Surrogate-model predictions

According to ML-predicted HSE06, nitrogen in place of one oxygen atom paired with tellurium at an oxygen site in wurtzite ZnO (remark: shallow levels aren't counted) has a position of the 0/-1 level above the VBM of 1.69 eV.

According to ML-predicted HSE06, Ga on O's site next to Re on Si's site in zircon (ZrSiO4) (remark: shallow levels aren't counted) has a transition level for +2/+1 relative to the VBM of 2.9 eV.

According to ML-predicted HSE06, Fe replacing a Ga atom paired with Te replacing an O atom in beta-Ga2O3 in C2/m (remark: shallow levels aren't counted) has a position of the +6/+5 level above the VBM of 0.37 eV.

According to ML-HSE06, interstitial Cl and Cu at an interstitial site side by side in α-Al2O3 (remark: shallow levels aren't counted) has a ε(0/-2) referenced to the valence band edge of 7.47 eV.

At the ML-HSE06 level, the first-neighbour pair formed by the Li-on-Zr substitution and P occupying one O site in monoclinic ZrO2 in P21/c (remark: shallow levels aren't counted) shows a position of the +4/+2 level above the VBM of 2.15 eV.

At the ML-estimated HSE06 level, substitutional B on the Ti sublattice paired with a Se_O substitution in rutile TiO2 (remark: shallow levels aren't counted) shows a ε(+5/+3) referenced to the valence band edge of 0.66 eV.

At the ML-estimated HSE06 level, interstitial C next to interstitial Fe in α-quartz SiO2 (remark: shallow levels aren't counted) shows a +3/+2 charge-state transition energy above the VBM of 0.47 eV.

At the surrogate HSE06 level, As at a site normally held by Ge adjacent to a single Cl atom replacing Ge in diamond-cubic Ge in Fd-3m (remark: shallow levels aren't counted) shows a +2/+1 thermodynamic level (from VBM) of 0.31 eV.